Machine-learning estimates, not calculations

Formula & Space group & System & Method & Result \\
\hline
α-quartz SiO2 & - & single Li interstitial in the first coordination shell of K at an interstitial site & surrogate HSE06 & binding energy when E_F lies at the valence band's top -1.02 eV \\
ferroelectric orthorhombic HfO2 & - & B_Hf substitutional defect with Na occupying one Hf site as its nearest neighbour & surrogate HSE06 & association energy for B_Hf(-1) + Na_Hf(-1) → B_Hf–Na_Hf(-2) 1.39 eV \\
monoclinic ZrO2 & P21/c & Ba_Zr-Cr_i complex & surrogate HSE06 & binding energy with the Fermi level at the host's own trapped hole's level -0.35 eV \\
4H-SiC & P63mc & In on C's site next to vanadium (V, which isn't a vacancy) on C's site & ML-predicted hybrid DFT (HSE06) & E$_{b}$ (positive means attraction) for ($\mathrm{In_{C}}$–$\mathrm{vanadium_{C}}$)$^{+1}$ from $\mathrm{In_{C}}^{0}$ + $\mathrm{vanadium_{C}}^{+1}$ 0.77 eV \\
diamond cubic Si & - & Fe_i interstitial beside a Co interstitial & estimated HSE06 & pair binding energy at total charge 0 0.34 eV \\
α-Al2O3 & - & As on Al's site next to C on Al's site & surrogate HSE06 & energy lowering upon pairing, As_Al(0) + C_Al(0) → As_Al–C_Al(0) 1.73 eV \\
wurtzite GaN & P63mc & nearest-neighbour pair of a single Zr atom replacing Ga and the Ga-on-N substitution & estimated HSE06 & defect-pair binding energy for Ga_N(+4) + Zr_Ga(+1) → Ga_N–Zr_Ga(+5) -1.36 eV \\
β-gallium oxide & - & N substitutional on O adjacent to interstitial vanadium & ML-estimated HSE & binding energy (positive if they attract) (N_O(-1) + vanadium_i(+2) → N_O–vanadium_i(+1)) 1.3 eV \\